Source of all values: a machine-learned model estimating the named method's output, not calculations or measurements. Some random noise has been added.

ML-estimated r2SCAN meta-GGA | an extra Ag atom between lattice sites at the interface of silicon(100) with an overlayer of amorphous lanthanum oxide (remark: an idealized interface; a learned potential made the glass) | bulk-to-interface segregation energy | -1.3 eV
The best-site segregation energy (interface minus semiconductor interior) obtained with ML-estimated r2SCAN meta-GGA for the P_Si substitutional defect sitting between the Hf5Si3 film and the SiGe(110) surface (remark: an idealized interface) is -1.65 eV.
This section concerns one N atom in place of a host Si atom at the plane of contact between amorphous La0.9Ga0.1O1.5 and SiGe(100) (remark: an idealized interface; a learned potential made the glass), whose segregation energy in ML-estimated r2SCAN meta-GGA is -1.4 eV.
If ML-estimated r2SCAN meta-GGA is used for an interface between tantalum disilicide and germanium(111) containing Be occupying one Ge site (remark: an idealized interface), the resulting interface segregation energy (lowest-energy interface site minus semiconductor bulk site) is -0.6 eV.
The ML-estimated r2SCAN meta-GGA number for the interface segregation energy (lowest-energy interface site minus semiconductor bulk site) of Ga at a site normally held by Si at the interface of silicon(111) with an overlayer of Hf5Ge3 (Mn5Si3 type) (remark: an idealized interface) is -0.8 eV.
System: the zirconium/germanium(100) heterointerface hosting Sb occupying one Ge site (remark: an idealized interface); functional: ML-estimated r2SCAN meta-GGA; segregation energy per atom (most stable interface position minus a position inside the semiconductor): -1.45 eV.
According to ML-estimated r2SCAN meta-GGA, the segregation energy (final minus initial energy as the dopant leaves the semiconductor interior for the best interface site) for S substituting for Si at the interface of Si3Ge(001) with an overlayer of amorphous gallium oxide (remark: an idealized interface; a learned potential made the glass) equals about -2.4 eV.
The value we adopt for the ML-estimated r2SCAN meta-GGA segregation energy (dopant energy at the best interface site minus that inside the semiconductor) of an interstitial Fe atom at the junction of titanium diboride and silicon(111) (remark: an idealized interface) is about -2.56 eV.
The ML-estimated r2SCAN meta-GGA prediction for the interfacial segregation energy (energy at the preferred interface site, taking the semiconductor interior as zero) of the Sc3Si5/SiGe(100) interface with a single Al atom replacing Si (remark: an idealized interface) is -0.6 eV.
ML-estimated r2SCAN meta-GGA puts the segregation energy (negative when the best interface site is more stable than a site inside the semiconductor) for an interstitial Al atom at the interface of SiGe(100) with an overlayer of YGe (CrB type) (remark: an idealized interface) at about -2.52 eV.
Within ML-estimated r2SCAN meta-GGA, the segregation energy (dopant energy at the best interface site minus that inside the semiconductor) for the Be_Si substitutional defect at the interface of nickel diarsenide on silicon(100) (remark: an idealized interface) comes to -1.40 eV.
ML-estimated r2SCAN meta-GGA interfacial dopant segregation energy for the vanadium disilicide/germanium(110) interface with Sb at a site normally held by Ge (remark: an idealized interface): -1.3 eV.
Question: For a substitutional Zn atom at the plane of contact between cadmium and germanium(100) (remark: an idealized interface), what is the segregation energy (negative when the best interface site is more stable than a site inside the semiconductor) in ML-estimated r2SCAN meta-GGA? Answer: -1.3 eV.
Next is the Al_Si substitutional defect at the plane of contact between tungsten and silicon(110) (remark: an idealized interface), where ML-estimated r2SCAN meta-GGA puts the segregation energy per atom (most stable interface position minus a position inside the semiconductor) at -1.1 eV.
